Machine-learning estimates, not calculations

| Compound | Symmetry | Case | Method | Result |
|---|---|---|---|---|
| anatase TiO2 | I41/amd | Ca on Ti's site next to Y on Ti's site | ML-predicted hybrid DFT (HSE06) | Eb (neutral pair from neutral constituents, isolated defects minus complex) 0.26 eV |
| θ-Al2O3 | - | La–Zn defect pair (La_Al–Zn_Al) | ML-estimated hybrid DFT (HSE06) | Eb ((La_Al-Zn_Al)^{•} from La_Al^{•} + Zn_Al^{×}, isolated defects minus complex) 0.61 eV |
| bixbyite Sc2O3 | - | Cl–O defect pair (Cl_O–O_Sc) | estimated hybrid DFT (HSE06) | Eb ((Cl_O-O_Sc)′′′′ from Cl_O^{×} + O_Sc′′′′, isolated defects minus complex) 3.32 eV |
| Ge | - | C–Te defect pair (C_Ge–Te_Ge) | ML-predicted hybrid DFT (HSE06) | Eb ((C_Ge-Te_Ge)^{×} from C_Ge^{×} + Te_Ge^{••} + 2 e⁻, isolated defects minus complex) 0.42 eV |